Values estimated by a neural network for possibly hypothetical materials.

We ran ML-DFT-r2SCAN on CaY2HfSe6 (Cmcm) and found that its hole eff. mass is 0.6 m_0. We ran ML-DFT-r2SCAN on Tl2CaF8 (C2/m) and found that its hole eff. mass is 5 m_0. We ran ML-r2SCAN+U on RaSrMn2Ge2F12 (P-31m) and found that its hole eff. mass is 7 m_0. When Cs2Cu2Te7Se (P2_1/c) is calculated with ML-r2SCAN+rVV10, the hole eff. mass is 1.1 m_0. When Ca2OF5 (C2/m) is calculated with ML-DFT-r2SCAN, the hole eff. mass is 13 m_0. When LiScCl4 (I4_1/a) is calculated with ML-DFT-r2SCAN, the hole eff. mass is 3 m_0. When CsYCO4 (P2_1/m) is calculated with ML-DFT-r2SCAN, the hole eff. mass is 6 m_0. We ran ML-DFT-r2SCAN on CaSrIn4S8 (R3m) and found that its hole eff. mass is 2.3 m_0. When Cs2AlICl6 (I4/mmm) is calculated with ML-r2SCAN+rVV10, the hole eff. mass is 2.9 m_0. We ran ML-DFT-r2SCAN on CaMg2O4 (Pmna) and found that its hole eff. mass is 2.6 m_0. When Be4WO7 (F-43m) is calculated with ML-DFT-r2SCAN, the hole eff. mass is 2.2 m_0. We ran ML-r2SCAN+rVV10 on Rb4BrF3 (Cmmm) and found that its hole eff. mass is 4 m_0. When GdTlTe2 (R3m) is calculated with ML-r2SCAN+rVV10, the hole eff. mass is 0.27 m_0. When SrSn3S4 (R3) is calculated with ML-r2SCAN+rVV10, the hole eff. mass is 0.5 m_0. When Rb2Ba3Li2Sb2S10 (C2/m) is calculated with ML-r2SCAN+rVV10, the hole eff. mass is 2.2 m_0. We ran ML-r2SCAN+rVV10 on YTi3SiBi3O14 (R3m) and found that its hole eff. mass is 3 m_0. When green phase Er-211 is calculated with ML-DFT-r2SCAN, the hole eff. mass is 17 m_0. When HgGaAlS4 (I-4) is calculated with ML-r2SCAN+rVV10, the hole eff. mass is 1.6 m_0. We ran ML-r2SCAN+rVV10 on C17H8Br2O3 (C2/c) and found that its hole eff. mass is 6 m_0. We ran ML-DFT-r2SCAN on Rb4GeSiO6 (Cm) and found that its hole eff. mass is 11 m_0. When Y2S2BrCl (Pmm2) is calculated with ML-r2SCAN+rVV10, the hole eff. mass is 0.9 m_0. When K2Cu(SeO4)2 (P-1) is calculated with ML-DFT-r2SCAN, the hole eff. mass is 16 m_0. When trimagnesium diborate (P2_12_12) is calculated with ML-r2SCAN+U, the hole eff. mass is 7 m_0. We ran ML-r2SCAN+rVV10 on CoH24C29O8 (P31m) and found that its hole eff. mass is 17 m_0. We ran ML-r2SCAN+U on Cr3O2(HgO3) (Pbam) and found that its hole eff. mass is 4 m_0. We ran ML-r2SCAN+rVV10 on SrHgGeSe4 (Ama2) and found that its hole eff. mass is 0.8 m_0. When Sr3ZrSe5 (C2/c) is calculated with ML-DFT-r2SCAN, the hole eff. mass is 0.8 m_0. When BCrUO6 (P-31c) is calculated with ML-r2SCAN+U, the hole eff. mass is 4 m_0. We ran ML-DFT-r2SCAN on K2Ba3P4O12H4 (P2_1/c) and found that its hole eff. mass is 14 m_0. When indium oxide hydroxide (P2_13) is calculated with ML-DFT-r2SCAN, the hole eff. mass is 4 m_0. We ran ML-r2SCAN+rVV10 on Ba2PtSe (P4/mmm) and found that its hole eff. mass is 0.4 m_0. We ran ML-r2SCAN+rVV10 on antifluorite dipotassium polonide and found that its hole eff. mass is 7 m_0.